formula; symmetry; theory; result
W4ZnGa2; Immm; ML-r2SCAN meta-GGA; Im(ε) at 633 nm 23.5
Bi2LaTaO7; Cc; ML-r2SCAN meta-GGA; ΔE(VB1–VB2) 0.090 eV